* pentatantalum trisilicide (I4/mcm): ML-DFT-r2SCAN intraband plasma frequency 3.2 eV
* Ca2AuSn3 (Fmmm): ML-DFT-r2SCAN intraband plasma frequency 2.4 eV
* BaSr2In (P4mm): ML-DFT-r2SCAN intraband plasma frequency 2.3 eV
* Hf4Zr3AlPdS14 (Amm2): ML-DFT-r2SCAN intraband plasma frequency 1.2 eV
* YIr (Pm-3m): ML-DFT-r2SCAN intraband plasma frequency 4.1 eV
* BaSi2As4Pd12 (Cm): ML-DFT-r2SCAN intraband plasma frequency 2.9 eV
* Nb2CuRh (I4/mmm): ML-DFT-r2SCAN intraband plasma frequency 6.2 eV
* Ba3GaAs (C2/m): ML-r2SCAN+rVV10 intraband plasma frequency 1.2 eV
* GaSnTe (R-3m): ML-r2SCAN+rVV10 intraband plasma frequency 1.2 eV
* Ca2Fe2C3 (C2/m): ML-DFT-r2SCAN intraband plasma frequency 2.1 eV
* Ca3Cu3AsPRh8 (R3m): ML-DFT-r2SCAN intraband plasma frequency 3.1 eV
* Sr2ZnSi2Ge2 (I4/mmm): ML-DFT-r2SCAN intraband plasma frequency 4.1 eV